Predictions of a model fitted to DFT for possibly hypothetical materials:

With ML-r²SCAN, we obtain for LaSc(AlO3)2 (P-1) (remark: without LO-TO splitting) a highest zone-center phonon frequency of 811 cm-1.